{"compound": "La2RhO2", "space_group": "I4/mmm", "system": "oxygen vacancy (V_{O}) diffusion, path: the easiest", "method": "ML-r2SCAN on a learned potential's paths", "migration barrier [eV]": 1.42}
{"compound": "Zn", "space_group": "P6_3/mmc", "system": "zinc interstitial migration, path: the easiest", "method": "ML-r2SCAN on a learned potential's paths", "migration barrier [eV]": 0.01}
{"compound": "pyrochlore Ti2Bi2O7", "system": "oxygen vacancy (V_{O}) diffusion, ion charge: -2, path: the easiest", "method": "ML-HSE06 on a learned potential's paths", "migration barrier [eV]": 0.55}
{"compound": "ZnGeN2", "space_group": "Pna2_1", "system": "zinc interstitial migration, ion charge: 2, path: the easiest", "method": "ML-HSE06 on a learned potential's paths", "migration barrier [eV]": 0.26}
{"compound": "TcAsP2W2", "space_group": "P-3m1", "system": "phosphorus vacancy (V_{P}) diffusion, path: the easiest", "method": "ML-r2SCAN on a learned potential's paths", "migration barrier [eV]": 2.13}
{"compound": "Si3Zn", "space_group": "Pm-3n", "system": "silicon vacancy (V_{Si}) diffusion, path: the easiest", "method": "ML-r2SCAN on a learned potential's paths", "migration barrier [eV]": 0.30}
{"compound": "Ca2OCl2", "space_group": "P2_1/c", "system": "calcium vacancy (V_{Ca}) diffusion, ion charge: 2, path: the easiest", "method": "ML-HSE06 on a learned potential's paths", "migration barrier [eV]": 0.96}
{"compound": "ordered AlAs0.875P0.125", "space_group": "F-43m", "system": "aluminum interstitial migration, ion charge: 3, path: the easiest", "method": "ML-r2SCAN+rVV10 on a learned potential's paths", "migration barrier [eV]": 1.27}
{"compound": "Re3Ga", "space_group": "Pm-3m", "system": "rhenium vacancy (V_{Re}) diffusion, path: the easiest", "method": "ML-r2SCAN on a learned potential's paths", "migration barrier [eV]": 1.96}
{"compound": "TmTh2Al2Ru", "space_group": "P2/m", "system": "Al migration by the interstitial mechanism, path: the easiest", "method": "ML-r2SCAN on a learned potential's paths", "migration barrier [eV]": 0.62}
{"compound": "ordered HTa0.75Nb0.25O3", "space_group": "R3", "system": "hydrogen vacancy (V_{H}) diffusion, ion charge: 1, path: the easiest", "method": "ML-r2SCAN on a learned potential's paths", "migration barrier [eV]": 1.25}
{"compound": "YHfTa3O11", "space_group": "R3", "system": "O migration by the vacancy mechanism, charge: -2, path: the easiest", "method": "ML-r2SCAN on a learned potential's paths", "migration barrier [eV]": 0.79}
{"compound": "CoRu2", "space_group": "I4/mcm", "system": "cobalt vacancy (V_{Co}) diffusion, path: the easiest", "method": "ML-r2SCAN on a learned potential's paths", "migration barrier [eV]": 1.44}
{"compound": "CaLa4MnO8", "space_group": "I4_1/acd", "system": "oxygen vacancy (V_{O}) diffusion, ion charge: -2, path: the easiest", "method": "ML-HSE06 on a learned potential's paths", "migration barrier [eV]": 0.64}
{"compound": "NaSiB6", "space_group": "Imma", "system": "Si migration by the vacancy mechanism, path: the easiest", "method": "ML-HSE06 on a learned potential's paths", "migration barrier [eV]": 1.64}
{"compound": "MnPt3", "space_group": "Pm-3m", "system": "platinum vacancy (V_{Pt}) diffusion, path: the easiest", "method": "ML-r2SCAN on a learned potential's paths", "migration barrier [eV]": 1.54}
{"compound": "ZnWO4", "space_group": "P2/c", "system": "zinc vacancy (V_{Zn}) diffusion, ion charge: 2, path: the easiest", "method": "ML-r2SCAN on a learned potential's paths", "migration barrier [eV]": 1.31}
{"compound": "InHfIrO6", "space_group": "P4_2nm", "system": "indium interstitial migration, ion charge: 2, path: the easiest", "method": "ML-HSE06 on a learned potential's paths", "migration barrier [eV]": 0.79}
{"compound": "Sc2Ge2O7", "space_group": "P4_12_12", "system": "scandium vacancy (V_{Sc}) diffusion, ion charge: 3, path: the easiest", "method": "ML-r2SCAN on a learned potential's paths", "migration barrier [eV]": 2.13}
{"compound": "Ba2ScNbS6", "space_group": "C2/m", "system": "barium interstitial migration, ion charge: 2, path: the easiest", "method": "ML-HSE06 on a learned potential's paths", "migration barrier [eV]": 0.85}
{"compound": "Al", "space_group": "I4/mmm", "system": "aluminum vacancy (V_{Al}) diffusion, path: the easiest", "method": "ML-r2SCAN on a learned potential's paths", "migration barrier [eV]": 0.61}
{"compound": "TeO2", "space_group": "I-42d", "system": "oxygen vacancy (V_{O}) diffusion, ion charge: -2, path: the easiest", "method": "ML-r2SCAN on a learned potential's paths", "migration barrier [eV]": 0.48}
{"compound": "MgNi3H6Cl2", "space_group": "P1", "system": "magnesium interstitial migration, ion charge: 2, path: the easiest", "method": "ML-r2SCAN+U+rVV10 on a learned potential's paths", "migration barrier [eV]": 0.87}
{"compound": "U2NbN6", "space_group": "C2/m", "system": "nitrogen vacancy (V_{N}) diffusion, path: the easiest", "method": "ML-r2SCAN+rVV10 on a learned potential's paths", "migration barrier [eV]": 0.80}